Machine-learning estimates for possibly hypothetical materials

YSi (111) (Cmcm)/RbHoS2 (10-11) (R-3m) interface / ML-r²SCAN+rVV10 with HSE06 band edges (remark: this method failed a lab check; 4f levels left out) / barrier height ΦBn 0.4 eV
Ru (0001) (P63/mmc)/Gd2O3 (110) (Ia-3) interface / ML-r²SCAN+rVV10 with HSE06 band edges (remark: this method failed a lab check; 4f levels left out) / barrier height ΦBn 2.1 eV
Ti5Si3 (10-10) (P63/mcm)/Ba2ZnAs2 (010) (Ibam) interface / ML-r²SCAN+rVV10 with HSE06 band edges (remark: this method failed a lab check) / barrier height ΦBn 0.0 eV
ScAl3 (111) (Pm-3m)/LaCuO2 (01-12) (R-3m) interface / ML-r²SCAN+rVV10 with HSE06 band edges (remark: this method failed a lab check) / barrier height ΦBn 1.1 eV
NiSi (111) (Pnma)/SrZrO3 (100) (Pm-3m) interface, coincidence cell 3 / ML-r²SCAN+rVV10 with HSE06 band edges (remark: this method failed a lab check) / barrier height ΦBn 1.7 eV
HfRu (111) (Pm-3m)/LaP (100) (Fm-3m) interface / ML-r²SCAN+rVV10 with HSE06 band edges (remark: this method failed a lab check) / barrier height ΦBn -0.4 eV
YSi2 (001) (I41/amd)/Cu2O (110) (Pn-3m) interface / ML-r²SCAN+rVV10 with HSE06 band edges (remark: this method failed a lab check) / barrier height ΦBn 0.9 eV
TiN (100) (Fm-3m)/ZnGeAs2 (100) (I-42d) interface / ML-r²SCAN+rVV10 with HSE06 band edges (remark: this method failed a lab check) / barrier height ΦBn 0.7 eV